Estimates, from a fitted model

# ML-estimated thermal conductivity [W/(m K)]; ML-estimated heat of formation [eV/at.]; ML-estimated mean atomic volume [Å³]; ML-estimated volume modulus [gigapascals]; ML-estimated highest phonon frequency [cm⁻¹]
Ge3Te4H | 1.58, -0.08, 27, 21.8, 790
GaGeTe3 | 1.04, -0.27, 30, 35.1, 300
Li2AgI3 | 0.410, -1.0, 32, 17.4, 260
TmPdAs | 2.34, -1.2, 18.8, 117, 200
Te2MoSe7 | 1.01, -0.18, 27, 21.9, 310
LiSm2RhF10 | 1.26, -3.4, 13.2, 63, 630
Cs3YS3O12 | 1.07, -2.3, 18.1, 26.6, 1200
KMnGeS2O8 | 2.15, -1.8, 13.7, 42.2, 1100
PbOs2O6 | 5.4, -1.1, 13.3, 140, 720
HfS1.84Se0.16 | 4.55, -1.7, 23, 40.5, 330
AgSbO2 | 1.34, -1.0, 16.2, 41.8, 640
Rb3BSb2 | 1.06, -0.35, 39, 13.6, 830
Eu1.3Nd0.7O3 | 3.50, -3.6, 15.3, 130, 560
Li2BiSmF8 | 1.19, -3.3, 12.8, 70, 500
Ca1.004Mg0.982Fe0.011Mn0.0028V0.0002C2O6 | 5.7, -2.4, 10.6, 98, 1500
FeNd6Sb2 | 1.87, -0.65, 29, 54, 160
Ca0.92Ba0.08Zn2Sb2 | 2.12, -0.54, 26, 50.1, 200
Cs2Zn3S4 | 1.09, -1.2, 26, 31.2, 370
CuSc2O4 (Imma, No. 74) | 7.1, -3.0, 11.1, 162, 690
Rb2ZrTeO6 | 5.4, -2.3, 13.8, 142, 790
BeP2Si (I-42d, No. 122) | 61, -0.50, 16.5, 105, 610
RbPb2Cl5 | 0.472, -1.5, 29, 18.6, 220
KSm(MoO4)2 | 2.66, -2.5, 15.1, 61, 920
Al5Ga3Se12 | 1.42, -1.0, 25, 43.8, 400
CaNiC2O6 | 4.92, -2.0, 10.4, 104, 1500
AgS5 | 1.03, -0.04, 23, 14.0, 510
GeW2O6 | 7.4, -2.0, 10.8, 210, 790
CuIrOCl2 | 2.58, -0.65, 17.4, 56, 680
PC2 | 59, 0.37, 13.0, 46.2, 1500
Zn2Sn (Fm-3m, No. 225) | 52, -0.01, 21, 57, 150
Cd0.6Mn0.4Te | 1.47, -0.50, 32, 36.8, 180
Nb3Ni3Sb4 | 5.0, -0.38, 18.4, 125, 290